Machine-learning estimates, not calculations

Crystal  Space group  System  Theory  Result
monoclinic hafnium dioxide  -  $\mathrm{B_{Hf}}$–$\mathrm{Li_{Hf}}$ center  ML-estimated HSE06  binding energy (positive if they attract) (B_Hf(+1) + Li_Hf(+1) → B_Hf–Li_Hf(+2)) 1.45 eV
quartz (silicon dioxide)  P3$_2$21  $\mathrm{Hf_{Si}}$–$\mathrm{Te_{O}}$ center  estimated HSE06  binding energy (positive if they attract) (between neutral defects) 0.44 eV
4H-silicon carbide  -  $\mathrm{Ge_{C}}$–$\mathrm{P_{C}}$ center  ML-estimated HSE06  binding energy (positive if they attract) (Ge_C(0) + P_C(+1) → Ge_C–P_C(+1)) -0.13 eV
diamond cubic silicon  Fd-3m  $\mathrm{Fe_{i}}$–$\mathrm{Na_{i}}$ center  estimated HSE06  binding energy (positive if they attract) (Fe_i(+1) + Na_i(+1) → Fe_i–Na_i(+2)) -0.25 eV
wurtzite aluminum nitride  -  $\mathrm{Sn_{Al}}$–$\mathrm{Zn_{Al}}$ center  ML-estimated HSE06  binding energy (positive if they attract) (Sn_Al(+1) + Zn_Al(-1) → Sn_Al–Zn_Al(0)) 0.59 eV
monoclinic zirconium oxide  -  $\mathrm{C_{Zr}}$–$\mathrm{In_{Zr}}$ center  surrogate HSE06  binding energy (positive if they attract) (Fermi level at mid-gap) 0.4 eV